Rough figures, taken from calculations and perturbed at random.

Approximate HSE06 predicts the donor level (0/1+) below E_c for an oxygen atom occupying a fluorine lattice site next to a sodium atom occupying a calcium lattice site (OF–NaCa) in α-CaF₂ (remark: the host may rearrange around Na_Ca–O_F(+1); the host may rearrange around Na_Ca–O_F(0)) to be 7.76 eV.
For the triple donor level (2+/3+) below E_c of a phosphorus atom occupying a silicon lattice site next to an oxygen atom occupying a carbon lattice site (PSi–OC) in 4H-CSi, approximate HSE06 yields 3.42 eV.
Density functional theory with approximate HSE06 puts the double donor level (1+/2+) below E_c for a zirconium atom occupying a gallium lattice site next to a lithium atom occupying a gallium lattice site (ZrGa–LiGa) in β-Ga₂O₃ at 2.84 eV.
The value we adopt for the approximate HSE06 acceptor level (1−/0) below E_c of C on N's site next to Sc on Al's site in wurtzite AlN (P63mc) is about 3.0 eV.
For the triple donor level (2+/3+) below E_c for a nitrogen atom occupying an oxygen lattice site next to a fluorine atom occupying an oxygen lattice site (NO–FO) in α-Al₂O₃, the approximate HSE06 value is about 7.08 eV.
The entry for Al on Si's site next to Au on Si's site in diamond cubic Si (Fd-3m) records the approximate HSE06 acceptor level (1−/0) below E_c as about 0.50 eV.
With approximate HSE06, the donor level (0/1+) below E_c for a carbon atom occupying a nitrogen lattice site (CN) in N₂OSi₂ (Cmc2₁) is about 6.8 eV.
